Output of a DFT surrogate for materials that may not exist (not calculations):

* Mg2YIn in P4mm, #99: ML-r²SCAN lowest Drude plasma frequency 3.79 eV
* SrYNi2 in P4/mmm, #123: ML-r²SCAN lowest Drude plasma frequency 4.08 eV
* Mn5Ge2PdS6 in I4/mmm: ML-r²SCAN lowest Drude plasma frequency 0.79 eV
* FeBiW in Imma: ML-r²SCAN lowest Drude plasma frequency 1.66 eV
* V4GaGeC2 in P-6m2, #187: ML-r²SCAN lowest Drude plasma frequency 2.25 eV
* Mn5Rh6Ge in Immm, #71: ML-r²SCAN lowest Drude plasma frequency 2.50 eV
* Ti3Rh2Ir in P4/mmm, #123: ML-r²SCAN lowest Drude plasma frequency 3.95 eV
* Th3TaVGe6 in I4cm: ML-r²SCAN lowest Drude plasma frequency 1.83 eV
* Ca2Co in Pnma: ML-r²SCAN lowest Drude plasma frequency 1.24 eV
* Mn2Al3Si2 in Pnma: ML-r²SCAN lowest Drude plasma frequency 1.18 eV
* Zr4Sc3VO2 in R3m, #160: ML-r²SCAN lowest Drude plasma frequency 1.37 eV
* Ba4AlRe2O12 in R-3m, #166: ML-r²SCAN lowest Drude plasma frequency 0.43 eV
* Ta6Mn3V3Rh4 in P2_1/m, #11: ML-r²SCAN lowest Drude plasma frequency 1.92 eV
* BaBiSe2 in P-3, #147: ML-r2SCAN+rVV10 lowest Drude plasma frequency 0.22 eV
* Mn5Co in Cmmm, #65: ML-r²SCAN lowest Drude plasma frequency 2.63 eV
* Pd5KSe in P4/mmm, #123: ML-r²SCAN lowest Drude plasma frequency 2.99 eV
* MnZr2N3 in Immm: ML-r²SCAN lowest Drude plasma frequency 1.69 eV
* TiFe2Al5 in I4/mmm, #139: ML-r²SCAN lowest Drude plasma frequency 2.37 eV
* Ba2Rh3MgGe4 in P-4m2, #115: ML-r²SCAN lowest Drude plasma frequency 2.49 eV
* Ac14Ni3B7Sb9 in Cmcm, #63: ML-r²SCAN lowest Drude plasma frequency 0.69 eV
* Y2Sc3Rh2 in C2/m: ML-r²SCAN lowest Drude plasma frequency 1.88 eV
* Ti4Tl4Bi2As5P in I4/mmm, #139: ML-r²SCAN lowest Drude plasma frequency 1.34 eV
* Sr2Sc3F7 in P-62m, #189: ML-r²SCAN lowest Drude plasma frequency 0.26 eV
* YPa2Se5 in I4/mcm: ML-r2SCAN+rVV10 lowest Drude plasma frequency 0.64 eV